Machine-learning estimates, not calculations

P6_3/mmc Hf (0001)/Cmcm CrB (021) by ML-predicted r2SCAN+rVV10 -> W_sep 6.7 J/m2
I4/mcm W2B (001)/Amm2 BaTiO3 (100) by ML-predicted r2SCAN+rVV10 (remark: this method failed a lab check: work of separation) -> W_sep 4 J/m2
interface between Sr (001) and WSi2 (001) (molybdenum disilicide type) by ML-predicted r2SCAN+rVV10 (remark: this method has passed no lab check, and failed one on pairs that react) -> W_sep 2.16 J/m2
Fm-3m Rh2P (111)/P6/mmm YSi2 (11-20) by ML-predicted r2SCAN+rVV10 -> W_sep 2.95 J/m2
I4_1/amd YSi2 (001)/F-43m ScPdSb (100) by ML-predicted r2SCAN+rVV10 (remark: this method failed a lab check: work of separation) -> W_sep 1.96 J/m2
F-43m HoNiSb (110)/Pa-3 RuTe2 (110) by ML-predicted r2SCAN+rVV10 -> W_sep 1.9 J/m2
P-3m1 PtSe2 (0001)/Fm-3m YH2 (111) by ML-predicted r2SCAN+rVV10 -> W_sep 1.7 J/m2
R-3m RbHoSe2 (10-14)/R-3m KHoS2 (10-11) by ML-predicted r2SCAN+rVV10 -> W_sep 0.41 J/m2
interface between RuAl (110) and Y2SiO5 (001) (X2 oxyorthosilicate type) by ML-predicted r2SCAN+rVV10 (remark: this method failed a lab check: a work of adhesion's change between two substrates) -> W_sep 1.15 J/m2
P-3m1 Ag2F (10-10)/I4/mcm Ir3Si (001) by ML-predicted r2SCAN+rVV10 -> W_sep 2.07 J/m2
P6_3/mmc MoS2 (0001)/P6_3/mmc Na3Sb (0001) by ML-predicted r2SCAN+rVV10 -> W_sep 0.48 J/m2
R-3m B13C2(01-15) on Cmce CoGe2(110) by ML-predicted r2SCAN+rVV10 -> W_sep 3.11 J/m2
P4132 Ta3Al2C(100) on Pm-3m Po(100) by ML-predicted r2SCAN+rVV10 -> W_sep 1.99 J/m2
Pnnm Ti2Se (100)/P6_422 TaSi2 (10-10) by ML-predicted r2SCAN+rVV10 -> W_sep 3.59 J/m2
Im-3m Ta (110)/I4/mmm Ca4Bi2O (001) by ML-predicted r2SCAN+rVV10 (remark: this method failed a lab check: work of separation) -> W_sep 1.43 J/m2
P6_3/mmc Lu (10-10)/P4/n SrBr2 (110) by ML-predicted r2SCAN+rVV10 (remark: this method failed a lab check: work of separation) -> W_sep 0.82 J/m2